1. AuIn2(111)/1L-BiOBr: ML-r2SCAN+rVV10 with HSE06 band edges (remark: this method failed a lab check) electron barrier -0.41 eV
2. Mg(0001)/1L-MoSe2: ML-r2SCAN+rVV10 with HSE06 band edges (remark: this method failed a lab check) electron barrier 0.54 eV
3. NbN(100)/1L-α-In2Se3 (octahedral In down): ML-r2SCAN+rVV10 with HSE06 band edges (remark: this method failed a lab check) electron barrier -0.41 eV
4. Pd(100)/1L-BiOBr: ML-r2SCAN+rVV10 with HSE06 band edges (remark: this method failed a lab check) electron barrier -0.23 eV
5. Os(10-10)/1L-Bi2Te3: ML-r2SCAN+rVV10 with HSE06 band edges (remark: this method failed a lab check) electron barrier -0.48 eV
6. CoSi2(111)/1L-MoTe2: ML-r2SCAN+rVV10 with HSE06 band edges (remark: this method failed a lab check) electron barrier 1.08 eV
7. Pt(100)/1L-HfSe2: ML-r2SCAN+rVV10 with HSE06 band edges (remark: this method failed a lab check) electron barrier 0.49 eV
8. monolayer ZrSe2 on W(110): ML-r2SCAN+rVV10 with HSE06 band edges (remark: this method failed a lab check) electron barrier 0.37 eV
9. Zn(10-10)/1L-SnSe: ML-r2SCAN+rVV10 with HSE06 band edges (remark: this method failed a lab check) electron barrier 0.74 eV
10. monolayer PdSe2 on TiN(110): ML-r2SCAN+rVV10 with HSE06 band edges (remark: this method failed a lab check) electron barrier 0.98 eV
11. Mg(10-10)/1L-PtTe2: ML-r2SCAN+rVV10 with HSE06 band edges (remark: this method failed a lab check) electron barrier 0.81 eV
12. TiN(100)/1L-ZrS3: ML-r2SCAN+rVV10 with HSE06 band edges (remark: this method failed a lab check) electron barrier 0.15 eV